A: BaHfAs2Pt2O12 has an ML-estimated static relative permittivity of 9.6.
Hi all, just a reminder that the ML-estimated formation enthalpy of beryllium arsenide (Be3As2) is -0.34 eV/atom.
Worth remembering: SnSbF7 has an ML-estimated formation enthalpy of -2.43 eV/at..
% CsLaH2C2SO9: ML-estimated volume per atom = 13.89 Å³